compound & space group & case & method & valence band maximum below the vacuum level [eV] \\
\hline
W(N3)6 & P-3 & (0001) slab & ML-r2SCAN+rVV10 & 6.77 \\
Mg4BeTe5 & I-4 & (210) slab & ML-r2SCAN+rVV10 & 5.95 \\
MoBeMgO4 & R-3 & (11-20) slab & ML-DFT-r2SCAN & 4.90 \\
SnI2 & P-3m1 & (0001) slab & ML-r2SCAN+rVV10 & 5.93 \\